Estimates, from a fitted model

# ML-estimated volume per atom [Å³]; ML-estimated highest phonon frequency [wavenumbers]; ML-estimated bulk modulus [GPa]; ML-estimated formation enthalpy per atom [eV/atom]
Ti2HgN3Cl, 14.3 800 112 -1.10
N3Nd3RbSb, 23 570 64 -1.22
ReAs0.05Sb0.95OF9, 15.3 1000 13.3 -2.14
Cu2F2K2O7P2 (C2/c, no. 15), 13.4 1200 52 -2.26
LuCuMo2Br8, 29 300 17.1 -1.07
BiCl10N3P2S (Pnma, no. 62), 26 1200 11.6 -0.53
Gd2Hg2O7Pb, 14.8 620 126 -2.02
Si3Te4, 31 500 17.6 -0.14
AuCu3Se2, 17.6 240 75 -0.16
Cd2PO3F, 13.8 980 73 -2.04
GeNa2Se4Zn (I-4, no. 82), 24 300 29.5 -0.86
Ag2FMgO4P, 12.3 1100 86 -2.08
Cs4CuO8Rb2Si2, 21 1000 37.6 -2.24
Ba0.3Sr2.7SiO (Pnma, no. 62), 26 380 52 -1.48
F8KLiY2, 13.4 470 67 -4.04
I3RbTb, 41 150 15.1 -1.62
H8PtSe8Sr2 (P2_1/c, no. 14), 19.0 2000 22.9 -0.62
Sr5As3Br, 30 200 39.7 -1.50
H5La8NiS3Se2, 21 750 70 -1.57
H2O3Rb2TiTl4, 22 1300 26.6 -1.01
platinic bromide, 28 250 16.3 -0.36
In2NdP2, 25 290 66 -0.81
Al8BaCu2O15, 11.8 940 126 -3.06
Li2Cr2Te7, 26 290 33.8 -0.48
CuH4C3SN3Cl, 12.3 3500 17.1 -0.02
BaYb2, 46 100 14.1 -0.10
CoO6Te2, 13.0 830 66 -1.20
CsLiTe, 35 300 16.9 -1.23
CsF5Re (P2_1/c, no. 14), 17.5 660 20.4 -2.58
VSeH9Si3NO5, 11.3 2900 25.0 -1.17
AgF4Nd, 14.8 410 81 -3.25
KAs3PbO9, 14.7 920 48.9 -1.54